{"formula": "tetragonal Hf₈Zn₇NiGe₈", "sg": "P4/mmm", "xc": "ML-DFT (r2SCAN)", "plasma frequency [eV]": 3.15}
{"formula": "tetragonal La₈Y₄Sn₃SbN₄", "sg": "P4/nmm", "xc": "ML-r2SCAN+rVV10", "plasma frequency [eV]": 2.50}
{"formula": "tetragonal ScAgAuSi₂", "sg": "I-4m2", "xc": "ML-DFT (r2SCAN)", "plasma frequency [eV]": 4.36}
{"formula": "tetragonal Ag₄Zn₈Al", "sg": "P4mm", "xc": "ML-DFT (r2SCAN)", "plasma frequency [eV]": 6.96}
{"formula": "orthorhombic LaY₂Al", "sg": "Cmcm", "xc": "ML-DFT (r2SCAN)", "plasma frequency [eV]": 2.10}
{"formula": "MnRuPtCu", "sg": "Pmmm", "xc": "ML-DFT (r2SCAN)", "plasma frequency [eV]": 4.27}
{"formula": "PdAg", "sg": "Pm-3m", "xc": "ML-r2SCAN, from the Fermi surface", "average unscreened plasma frequency [eV]": 6.62}
{"formula": "hexagonal CaPd₃Be₂", "sg": "P6/mmm", "xc": "ML-DFT (r2SCAN)", "plasma frequency [eV]": 5.54}
{"formula": "tetragonal TbCuZnAl₂", "sg": "I4mm", "xc": "ML-DFT (r2SCAN)", "ħω_p (r²SCAN) [eV]": 5.76}
{"formula": "tetragonal Pt₃HfZn₄", "sg": "P4/mmm", "xc": "ML-DFT (r2SCAN)", "plasma frequency [eV]": 4.96}
{"formula": "orthorhombic CaZn₂AlSi", "sg": "Imm2", "xc": "ML-DFT (r2SCAN)", "plasma frequency [eV]": 4.58}
{"formula": "Ti2Ni9Sb", "sg": "Pmma", "xc": "ML-DFT (r2SCAN)", "plasma frequency [eV]": 2.04}
{"formula": "Au9Sn", "sg": "C2/m", "xc": "ML-DFT (r2SCAN)", "plasma frequency [eV]": 6.67}
{"formula": "Cu6Se3S", "sg": "Cmm2", "xc": "ML-r2SCAN+rVV10", "plasma frequency [eV]": 2.83}
{"formula": "MnPt8As2", "sg": "Immm", "xc": "ML-DFT (r2SCAN)", "plasma frequency [eV]": 3.44}
{"formula": "orthorhombic HfV₅Ga₆", "sg": "Cmmm", "xc": "ML-DFT (r2SCAN)", "plasma frequency [eV]": 3.29}
{"formula": "MgNiZn3", "sg": "P1", "xc": "ML-DFT (r2SCAN)", "plasma frequency [eV]": 4.64}
{"formula": "V8CoNi3Pt24", "sg": "P3m1", "xc": "ML-DFT (r2SCAN)", "plasma frequency [eV]": 2.73}
{"formula": "hexagonal LuIr₃Ga₂", "sg": "P6/mmm", "xc": "ML-DFT (r2SCAN)", "plasma frequency [eV]": 5.34}
{"formula": "monoclinic Cr₂CoPd₃Pt₃", "sg": "P2/m", "xc": "ML-DFT (r2SCAN)", "plasma frequency [eV]": 3.45}
{"formula": "tetragonal MgPd₆Cu", "sg": "P4/mmm", "xc": "ML-DFT (r2SCAN)", "plasma frequency [eV]": 5.64}
{"formula": "orthorhombic La₂Cu₂Ga", "sg": "Immm", "xc": "ML-DFT (r2SCAN)", "plasma frequency [eV]": 3.52}
{"formula": "monoclinic CaMnAl₁₁", "sg": "C2/m", "xc": "ML-DFT (r2SCAN)", "plasma frequency [eV]": 4.28}
{"formula": "tetragonal Sr₂CrAl₇", "sg": "P-4m2", "xc": "ML-DFT (r2SCAN)", "plasma frequency [eV]": 3.45}
{"formula": "trigonal BaCa₂In₁₂Co₃", "sg": "P-3m1", "xc": "ML-DFT (r2SCAN)", "plasma frequency [eV]": 2.80}
{"formula": "hexagonal Mn₂Al₅", "sg": "P6₃/mmc", "xc": "ML-DFT (r2SCAN)", "plasma frequency [eV]": 1.88}
{"formula": "monoclinic Y₆SiP₂S₃", "sg": "C2/m", "xc": "ML-DFT (r2SCAN)", "plasma frequency [eV]": 4.23}
{"formula": "Mg7CoBiRh6", "sg": "Cmmm", "xc": "ML-DFT (r2SCAN)", "plasma frequency [eV]": 3.77}
{"formula": "tetragonal FeRh₄Ge₅", "sg": "P4/mmm", "xc": "ML-DFT (r2SCAN)", "plasma frequency [eV]": 3.91}
{"formula": "RhGaAl2", "sg": "P63/mmc", "xc": "ML-DFT (r2SCAN)", "plasma frequency [eV]": 4.93}
{"formula": "cubic KPd₂", "sg": "Fd-3m", "xc": "ML-DFT (r2SCAN)", "plasma frequency [eV]": 3.79}
{"formula": "tetragonal Ti₅RhPt₄", "sg": "P4/mmm", "xc": "ML-DFT (r2SCAN)", "plasma frequency [eV]": 4.75}